Estimates, from a fitted model

# ML-estimated Debye temperature [K]; ML-estimated thermal conductivity [W/(m K)]; ML-estimated bulk modulus B [GPa]; ML-estimated Young's modulus [GPa]; ML-estimated linear thermal expansivity [ppm/K]
indium copper mercury selenide InCuHg2Se4 | 177, 1.37, 53, 48, 5.9
Ir0.98P0.02 | 409, 116, 355, 512, 6.7
Dy5Yb24 intermetallic | 119, 1.32, 18.1, 27, 23.1
cadmium titanium oxide Cd2TiO4 | 373, 2.61, 144, 120, 10.2
Ni3Rh2 intermetallic | 450, 78, 215, 260, 11.1
Sr3LiSiSe7 | 226, 0.64, 40.1, 52, 16.1
LuCuSi2 | 398, 24.6, 114, 160, 12.4
yttrium cobalt nickel germanide Y2Co2.7Ni0.3Ge5 | 372, 7.8, 123, 150, 12.7
As2Mg17 | 358, 31.1, 40.0, 54, 23.3
BaCd2Se2O | 198, 1.09, 51, 57, 11.6
LiGeFe | 352, 4.10, 70, 100, 18.8
SrGeS2 | 265, 1.62, 42.3, 55, 14.1
scandium lanthanum silicide ScLaSi | 309, 4.57, 63, 100, 10.2
Al8Ce4Tb intermetallic | 308, 7.1, 73, 110, 12.4
Sr3As4Pd2 | 243, 11.2, 60, 77, 16.4
Ni13Ge8P3 | 369, 14.9, 157, 170, 13.6
ScRhIn5 | 252, 48.9, 84, 110, 15.3
Bi2Te4V | 158, 1.09, 35.7, 49, 15.5
F2 | 157, 2.33, 4.01, 9, 44.1
K0.03Rb0.97Fe2Te3 | 153, 1.72, 17.2, 25, 24.8
orthorhombic Ni(NH3)2Br2 (Pnma) | 268, 1.73, 21.8, 31, 25.7
V0.57Ni0.43 intermetallic | 445, 9.9, 197, 220, 11.0
Cs10BaGa6Fe2Se17 | 155, 0.61, 21.8, 26, 20.9
Hf2PPd2 | 271, 9.7, 169, 190, 10.7
Na9Ir2BrO10 | 319, 1.98, 47.5, 61, 24.4
Sr5In4Bi5 | 147, 4.27, 33.3, 46, 18.5
Si4Pd2O | 352, 10.1, 131, 130, 8.9
InMg3 | 280, 86, 40.2, 47, 25.9
lutetium magnesium sulfide LuMgS4 | 321, 2.22, 69, 90, 11.5
cubic CoPTe (P213) | 444, 10.6, 131, 230, 9.2
GaLa3 | 162, 8.3, 38.9, 51, 10.8
K3In2Ag intermetallic | 163, 6.3, 16.7, 21, 32.6